Estimates for ideal, clean interfaces

When P4/mmm FePt(101) on Fm-3m ScSb(100) is calculated with ML-predicted r²SCAN+rVV10, the interfacial work of separation is 2.19 J/m2.